Machine-learning estimates, not calculations

SiC, C-site Ti with an adjacent C vacancy [+1], 4H by ML-predicted HSE06 → hopping barrier for long-range diffusion 4.48 eV
TiO2 [I41/amd], F_O bound to a nearest-neighbour O vacancy with charge +3, anatase by ML-HSE06 → migration enthalpy 1.35 eV